Machine-learning estimates, not calculations

ML-predicted r2SCAN+rVV10 run on Na₃AgO₂ (001) [Ibam]/ZnSiAs₂ (100) [I-42d] stack finished: work of separation = 0.3 J/m²
ML-predicted r2SCAN+rVV10 run on Pm-3m LuMg(111) on P6/mmm AlB2(0001) finished: work of separation = 3.8 J/m²
ML-predicted r2SCAN+rVV10 run on Ti (0001) coating on C-terminated WC (0001) (tungsten carbide type) (remark: this method has passed no lab check, and failed one on pairs that react) finished: work of separation = 10 J/m²
ML-predicted r2SCAN+rVV10 run on TiSe (10-10) [P6₃/mmc]/CuGaSe₂ (101) [I-42d] stack (remark: this method failed a lab check: work of separation) finished: work of separation = 0.6 J/m²